Estimates, from a fitted model

# ML-estimated highest Raman-active frequency [cm⁻¹]; ML-estimated mean atomic volume [Å³/atom]; ML-estimated coefficient of thermal expansion [10⁻⁶/K]; ML-estimated enthalpy of formation from the elements [eV/atom]; ML-estimated thermal conductivity k [W/(m K)]
Ba2CuSe3, 198, 29.0, 16.3, -1.64, 0.93
Sb2Pd3S8, 421, 21.7, 13.0, -0.33, 2.99
Cd2AgIO6, 668, 13.53, 13.6, -0.85, 1.90
CrAsO4, 944, 11.32, 7.1, -1.83, 8.7
Nd4Er2O9, 588, 15.87, 8.9, -3.78, 3.52
monoclinic TaBr2O (C2, no. 5), 642, 22.8, 18.1, -1.80, 2.41
EuAl2Se4, 390, 26.2, 12.5, -1.51, 1.47
VTe0.9Se0.1O4, 899, 13.05, 11.9, -1.79, 1.68
SrGd2NiO5, 746, 13.42, 11.8, -3.04, 2.32
Hf0.09Zr0.91SiO4, 1012, 10.91, 3.4, -3.53, 10.6
Tb5AgSe8, 217, 24.6, 10.8, -1.86, 1.13
CoIr0.32Rh0.68O3, 673, 10.31, 8.5, -1.11, 5.4
SeAsF5 (C2/c), 703, 16.57, 27.1, -1.82, 1.09
BaB4As2O12, 1350, 11.89, 11.2, -2.36, 3.05
RbFe(GeO3)3, 953, 15.11, 8.3, -1.82, 2.79
GdSBr, 293, 27.6, 16.0, -2.30, 1.36
PFeWO7, 1267, 13.19, 4.7, -2.17, 3.65
orthorhombic SmH5S2O8 (P212121, no. 19), 2609, 10.93, 22.1, -1.64, 1.19
AlCuSe7Tb3, 342, 23.2, 11.1, -1.61, 0.85
SeF, 465, 20.8, 38.5, -0.97, 1.65
Mn0.28Mg0.72TiO3, 746, 10.83, 7.9, -3.15, 3.52
TiNb25S39, 446, 18.00, 11.0, -1.28, 3.58
MgZr(GeO3)3, 930, 13.20, 0.7, -2.53, 4.34
Pd0.01Pt0.99Se, 271, 20.3, 7.6, -0.31, 7.4
Ni2GeN, 590, 11.02, 12.3, -0.18, 26.5
rhombohedral MnBSe3 (R-3, no. 148), 793, 20.4, 12.4, -0.51, 3.06
Na2LiSc0.99Cr0.01F6, 564, 12.08, 23.3, -3.57, 2.65
BH4C6N2Cl2, 3325, 12.74, 28.3, -0.13, 2.78
Rb0.8Cs0.2I, 80.0, 48.9, 44.5, -1.73, 1.04
Rb3TlO2, 354, 26.2, 25.5, -1.15, 0.94
BiSbS3, 320, 24.6, 17.1, -0.31, 0.79
TiO4, 1070, 12.72, 20.1, -1.90, 4.07